These calculated values have been blurred a little, so none is exact.

The approximate DFT (r2SCAN) result for the segregation energy (from the interior of Si) of Se_Ge or Se_Si at the Ge/Si(110) interface (0.8·10¹⁴ at./cm²) is -0.09 eV.
Within the approximate hybrid DFT (HSE06) approximation, the segregation energy (from the interior of GaN) for interfacial Cd occupying Al or Ga lattice sites in the Al0.25Ga0.75N/GaN(0001) heterostructure (2.85·10¹⁴ at./cm²) takes the value 0.05 eV.
In the approximate DFT (r2SCAN) description of Sb in place of Ge or Si at the interface of Si0.5Ge0.5 on Si(001) (0.84×10¹⁴ per cm²) (remark: the alloy is an ordered stand-in), the segregation energy (from the interior of Si0.5Ge0.5) is about -0.1 eV.
The value we adopt for the approximate DFT (r2SCAN) segregation energy (from the interior of Si0.5Ge0.5) of substitutional Ga on Ge or Si sites at the Si0.5Ge0.5/Si(111) interface (0.65·10¹⁴ at./cm²) (remark: the alloy is an ordered stand-in) is about 0.0 eV.
The segregation energy (from the interior of Si) that approximate DFT (r2SCAN) assigns to substitutional B on Ge or Si sites at the Si0.5Ge0.5/Si(110) interface (1.19·10¹⁴ at./cm²) (remark: the alloy is an ordered stand-in) is -0.30 eV.
The value we adopt for the approximate hybrid DFT (HSE06) segregation energy (from the interior of Si0.25Ge0.75) of substitutional Sn on Ge or Si sites at the Ge/Si0.25Ge0.75(001) interface (1.59·10¹⁴ at./cm²) (remark: the alloy is an ordered stand-in) is about 0.01 eV.
Based on approximate hybrid DFT (HSE06), the segregation energy (from the interior of Si) for Be_Si at the GaP/Si(001) heterointerface (1.69·10¹⁴ at./cm²) is estimated at about -1.19 eV.
The approximate DFT (r2SCAN) prediction for the segregation energy (from the interior of In0.5Ga0.5As) of interfacial Fe occupying Ga or In lattice sites in the In0.5Ga0.5As/InP(001) heterostructure (1.43·10¹⁴ at./cm²) is about 0.00 eV.
As for substitutional Se on Ge or Si sites at the Si0.75Ge0.25/Si(001) interface (1.69·10¹⁴ at./cm²) (remark: the alloy is an ordered stand-in), the segregation energy (from the interior of Si0.75Ge0.25) with approximate hybrid DFT (HSE06) comes out at about -0.01 eV.
Checked the approximate hybrid DFT (HSE06) segregation energy (from the interior of Si0.5Ge0.5) for P in place of Ge or Si at the interface of Si0.5Ge0.5 on Si(111) (1.95×10¹⁴ per cm²) (remark: the alloy is an ordered stand-in) and got -0.08 eV.
Here the segregation energy (from the interior of GaAs) for an interstitial fluorine atom at the interface of In0.5Ga0.5P grown on (001)-oriented GaAs (1.56·10¹⁴ at./cm²) is given by approximate hybrid DFT (HSE06) as about -0.33 eV.
With exchange and correlation described by approximate hybrid DFT (HSE06), the segregation energy (from the interior of Si) for substitutional Zn on Ge or Si sites at the Si0.5Ge0.5/Si(111) interface (1.95·10¹⁴ at./cm²) (remark: the alloy is an ordered stand-in) is about -0.54 eV.
If approximate DFT (r2SCAN) is used for substitutional In on Ge or Si sites at the Si0.5Ge0.5/Ge(001) interface (0.78·10¹⁴ at./cm²) (remark: the alloy is an ordered stand-in), the resulting segregation energy (from the interior of Si0.5Ge0.5) is -0.2 eV.
